These calculated values have been blurred a little, so none is exact.

For the pairing energy for neutral defects (energy cost of separating the pair) for the beryllium-phosphorus pair (BeGa–PN) in GaN (remark: Be_Ga–P_N can rearrange into a lower defect), the approximate HSE06 value is about 0.81 eV.
Estimated E<sub>seg</sub> relative to the bulk for S_Si in the film at the a-Ti<sub>0.50</sub>Si<sub>0.50</sub>/Si interface (wide sample 8, site 15, coordination: 6 Ti, 2 Si) (approximate HSE06+SOC): about -1.6 eV.
Entry for migration of the helium interstitial in MoS<sub>2</sub> (P6<sub>3</sub>/mmc, #194, bulk 2H, charge state 0): approximate HSE06 barrier to migration along the (0 0 1) plane = 0.87 eV.
The approximate r²SCAN migration barrier in all three dimensions for migration of the magnesium interstitial in GaN (charge state +2) is 2.2 eV.
Our approximate HSE06 estimate of the pairing energy for Fermi energy at mid-gap (energy cost of separating the pair) for the aluminum-carbon pair (AlB–CB) in h-BN is about 0.64 eV.
As for S migration by the vacancy mechanism in Al2O3 (C2/m, θ-phase, on O's site, paired with a vacancy of O, charge 0) (remark: At the highest saddle the closed shell isn't the lowest electronic state), the energy barrier for migration along [0 1 0] with approximate r²SCAN comes out at 4.12 eV.
In the case of C in place of Ge or Si at the interface of Si0.75Ge0.25 on Si(110) (1.19×10¹⁴ per cm²) (remark: the alloy is an ordered stand-in), the solute partitioning energy from silicon into Si<sub>0.75</sub>Ge<sub>0.25</sub> from approximate r²SCAN is about 0.05 eV.
With the approximate r²SCAN functional, the pairing energy for (C<sub>O</sub>–N<sub>O</sub>) (q = -3) from C<sub>O</sub> (q = -2) + N<sub>O</sub> (q = -1) (energy cost of separating the pair) for the carbon-nitrogen pair (CO–NO) in alpha-quartz SiO<sub>2</sub> (P3<sub>2</sub>21, #154) (remark: C_O–N_O(-3) may not be converged) works out to -1.55 eV.
When MoSi2N4 on In2Se3-oct is treated with approximate r2SCAN+rVV10 with HSE06 band edges, the CBO (MoSi<sub>2</sub>N<sub>4</sub> − In<sub>2</sub>Se<sub>3</sub>-oct) is about 1.2 eV.
In approximate r2SCAN with HSE06 band edges, the hole Schottky barrier associated with YGe on 3C-SiC(001) (remark: this method failed its lab check) is 1.6 eV.
Our approximate HSE06 estimate of the migration barrier in all three dimensions for migration of the bromine interstitial in AlAs (charge state -1) is about 0.34 eV.
